Surrogate-model predictions

Ba3SnO (111) grown on Sr3GaN3 (0001) by ML-predicted r²SCAN+rVV10 (remark: this method failed a lab check: work of separation) → W_sep 1.4 J m-2
HfSi2 (001) grown on Ag (100) by ML-predicted r²SCAN+rVV10 → W_sep 2 J m-2
PtSi (100) grown on PbI2 (0001) by ML-predicted r²SCAN+rVV10 (remark: this method failed a lab check: work of separation) → W_sep 0.3 J m-2
Fe (100) grown on NaBr (100) by ML-predicted r²SCAN+rVV10 (remark: this method failed a lab check: work of separation) → W_sep 0.4 J m-2